Estimates for ideal, clean interfaces

Compound; Theory; Remark; Work of separation W_sep [J/m^2]
bcc V(111)/fluorite-type NiSi2(111) stack; estimated r²SCAN+rVV10; -; 4.35
hexagonal ScTe(10-10)/tetragonal Sn(110) stack; estimated r²SCAN+rVV10; -; 0.66
trigonal Sc2C(0001)/rhombohedral CaPtF6(01-12) stack; estimated r²SCAN+rVV10; this method failed a lab check: work of separation; 6.97
hexagonal Tb(0001)/trigonal Ho2O2Se(01-11) stack; estimated r²SCAN+rVV10; this method failed a lab check: work of separation; 2.17
cubic ScB12(110)/orthorhombic P(010) stack; estimated r²SCAN+rVV10; this method failed a lab check: work of separation; 1.78
L21 Co2MnGe(111)/D03 LaMg3(111) stack; estimated r²SCAN+rVV10; -; 3.34
P63/mmc Be(0001) on Pn-3m Cu2O(111); estimated r²SCAN+rVV10; this method failed a lab check: work of separation; 2.91
cubic TaIr3(111)/AlB2-type ThNi2(10-10) stack; estimated r²SCAN+rVV10; -; 4.35
cubic TiRu(110)/α-MoB(001) stack; estimated r²SCAN+rVV10; -; 5.32
trigonal Ti2O(01-11)/MAX-phase V2GaC(10-10) stack; estimated r²SCAN+rVV10; -; 1.94
C2/m Pt3Si(10-1) on P42/mnm IrO2(100); estimated r²SCAN+rVV10; -; 2.59
Pd(111) on NbC(110) (rock salt structure); estimated r²SCAN+rVV10; this method has passed no lab check, and failed one on pairs that react; 4.21
Os(0001)/CdF2(111) (fluorite structure); estimated r²SCAN+rVV10; this method failed a lab check: a work of adhesion's change between two substrates; 1.15
Fd-3m LaRu2(100) on P63/mmc Tb(10-10); estimated r²SCAN+rVV10; -; 3.62
tetragonal W5Si3(101)/cubic LaRu2(111) stack; estimated r²SCAN+rVV10; -; 3.7
CsCl-type HoHg(110)/orthorhombic YF3(010) stack; estimated r²SCAN+rVV10; this method failed a lab check: work of separation; 0.77
hexagonal MgB2(10-10)/cubic Rb2TeCl6(111) stack; estimated r²SCAN+rVV10; this method failed a lab check: work of separation; 1.09
tetragonal Nb5Ge3(110)/orthorhombic GdAlO3(001) stack; estimated r²SCAN+rVV10; this method failed a lab check: work of separation; 1.81
P-6m2 MoP(10-10) on Pbam Ti9Se2(010); estimated r²SCAN+rVV10; -; 2.62
cubic ScSe(100)/hexagonal Zr5Al3C(10-10) stack; estimated r²SCAN+rVV10; -; 1.47
A15 Nb3Au(111)/orthorhombic ZrGe2(010) stack; estimated r²SCAN+rVV10; -; 3.65
hexagonal La(0001)/rhombohedral RbSmO2(0001) stack; estimated r²SCAN+rVV10; this method failed a lab check: work of separation; 0.28
P63/mmc Co(10-10) on C2/m PaOBr3(10-1); estimated r²SCAN+rVV10; this method failed a lab check: work of separation; 0.65
PbFCl-type LaSF(001)/tetragonal Cu2ZnSiTe4(001) stack; estimated r²SCAN+rVV10; -; 0.9
rhombohedral NaLuS2(10-14)/cubic MgAl2O4(100) stack; estimated r²SCAN+rVV10; -; 1.52
Pm-3m ScAl3(100) on I4mm BaSrTi2O6(110) [perovskite (100)]; estimated r²SCAN+rVV10; this method failed a lab check: work of separation; 2.34
Pm-3m TbMg(100) on C2/m NbSb2(20-1); estimated r²SCAN+rVV10; -; 2.57
tetragonal Mo3B2(100)/hexagonal V2AlC(0001) stack; estimated r²SCAN+rVV10; -; 5.41
CsCl-type PrCd(100)/fcc Au(111) stack; estimated r²SCAN+rVV10; -; 2.99
P63/mmc NiSb(10-11) on Fm-3m ThSe(100); estimated r²SCAN+rVV10; -; 2.04
Pm-3m LaAlO3(110) on Pnma Sb2S3(101); estimated r²SCAN+rVV10; -; 0.74
rhombohedral RbLaS2(10-14)/antiperovskite Sr3BiN(110) stack; estimated r²SCAN+rVV10; -; 0.69